# Approximate values from a learned model for real and hypothetical materials (not simulated directly)

crystal; theory; remark; result
Ga0.8125In0.1875As/Ga0.8125Al0.1875P interface, (110) orientation, at the in-plane lattice constant of Ge; ML-HSE06+SOC; this method failed a lab check; valence band lineup (In0.1875Ga0.8125As measured from Al0.1875Ga0.8125P) 0.55 eV
Ga0.8125Al0.1875Sb/In0.375Al0.625As0.4375Sb0.5625 interface, (110) orientation, at the in-plane lattice constant of GaSb; ML-HSE06+SOC; this method failed a lab check; valence band lineup (Al0.1875Ga0.8125Sb measured from In0.375Al0.625As0.4375Sb0.5625) 0.42 eV
CdSe0.375S0.625/In0.25Ga0.75As0.25Sb0.75 interface, (001) orientation, at the in-plane lattice constant of GaSb; ML-HSE06+SOC; this method failed a lab check; valence band lineup (CdS0.625Se0.375 measured from In0.25Ga0.75As0.25Sb0.75) -1.53 eV
In0.875Ga0.125As0.4375P0.5625/In0.25Al0.75As0.1875Sb0.8125 interface, (001) orientation, at the in-plane lattice constant of InP; ML-HSE06+SOC; this method failed a lab check; valence band lineup (In0.875Ga0.125As0.4375P0.5625 measured from In0.25Al0.75As0.1875Sb0.8125) -0.71 eV